Estimated by a model fitted to DFT

- o-hafnium oxide (No. 29), H$_{i}$-P$_{O}$: ML-predicted HSE06 (remark: shallow levels aren't counted) transition level (+8/+6) above E$_{v}$ 1.01 eV
- ordered Hf$_{0.5}$Zr$_{0.5}$O$_{2}$ (No. 7), Ti$_{Hf}$-C$_{Zr}$, chemically ordered alloy: estimated HSE06 (remark: shallow levels aren't counted) triple donor level (+3/+2) above E$_{v}$ 0.58 eV
- cubic boron nitride, Fe$_{B}$-Be$_{B}$: surrogate HSE06 (remark: shallow levels aren't counted) double acceptor level (-1/-2) above E$_{v}$ 4.8 eV